Surrogate-model predictions

With estimated HSE06 hybrid DFT, we obtain for Ga on Si's site next to Mg on C's site in 4H-SiC [P63mc] (remark: shallow levels aren't counted) an E(2+/1+) - E_VBM of 0.45 eV.